ML-r2SCAN gives Zr5P3 (space group P6_3/mcm, No. 193) a vibrational free energy at 50 K of 38.9 meV/atom.
ML-r2SCAN gives Hf3Ga2 (space group P4/mbm, No. 127) a vibrational free energy at 50 K of 24.8 meV/atom.
ML-r2SCAN+U gives Sr2CrUO6 (space group P2_1/c, No. 14) a vibrational free energy at 50 K of 56.1 meV/atom.
ML-r2SCAN+rVV10 gives MgGa8Ni3Te4S12 (space group R3, No. 146) a vibrational free energy at 50 K of 37.5 meV/atom.
ML-r2SCAN+U predicts that Pb2Mo3O8 (space group P-1, No. 2) has a vibrational free energy at 50 K of 61.9 meV/atom.
ML-r2SCAN+rVV10 gives As6P4S15 (space group C2) a vibrational free energy at 50 K of 44.0 meV/atom.
ML-r2SCAN+U predicts that PrSnMoO6 (space group P2_1, No. 4) has a vibrational free energy at 50 K of 65.7 meV/atom.
ML-r2SCAN gives SrPd(SO4)2 (space group C2/m, No. 12) a vibrational free energy at 50 K of 88.5 meV/atom.
ML-r2SCAN+rVV10 gives W9Se13S17 (space group P-1, No. 2) a vibrational free energy at 50 K of 41.9 meV/atom.
ML-r2SCAN gives YCuW2O8 (space group P2/c, No. 13) a vibrational free energy at 50 K of 66.7 meV/atom.
ML-r2SCAN+rVV10 gives BaAu2GeSe2La2 (space group C2) a vibrational free energy at 50 K of 17.3 meV/atom.
ML-r2SCAN gives ThAuSc (space group P6_3mc, No. 186) a vibrational free energy at 50 K of 18.2 meV/atom.
ML-r2SCAN+U gives Ca2ThSi8O20 (space group I422, No. 97) a vibrational free energy at 50 K of 93.1 meV/atom.
ML-r2SCAN+rVV10 gives Ba2GaGeAs (space group P21/m) a vibrational free energy at 50 K of 19.2 meV/atom.
ML-r2SCAN gives Sr2MnCuPd2 (space group Cmmm, No. 65) a vibrational free energy at 50 K of 20.8 meV/atom.
ML-r2SCAN+U predicts that CoGaBr6 (space group P-1, No. 2) has a vibrational free energy at 50 K of 21.8 meV/atom.
ML-r2SCAN predicts that CsCuO4 (space group I4_1/a, No. 88) has a vibrational free energy at 50 K of 61.5 meV/atom.
ML-r2SCAN gives Ag2CdMg3Ga2S8 (space group P1, No. 1) a vibrational free energy at 50 K of 38.4 meV/atom.
ML-r2SCAN+rVV10 gives CuBe2BS4 (space group P-42m, No. 111) a vibrational free energy at 50 K of 69.1 meV/atom.
ML-r2SCAN gives YBi(BO3)2 (space group R-3, No. 148) a vibrational free energy at 50 K of 88.7 meV/atom.
ML-r2SCAN gives Ag7Sb3P10IBr9 (space group I-4m2, No. 119) a vibrational free energy at 50 K of 28.8 meV/atom.
ML-r2SCAN+rVV10 predicts that Ga4Sb3P (space group I-42m, No. 121) has a vibrational free energy at 50 K of 31.0 meV/atom.
ML-r2SCAN+rVV10 predicts that FeAs2Se6 (space group R3, No. 146) has a vibrational free energy at 50 K of 26.2 meV/atom.
ML-r2SCAN gives NiCuSi2O6 (space group C2/c, No. 15) a vibrational free energy at 50 K of 87.7 meV/atom.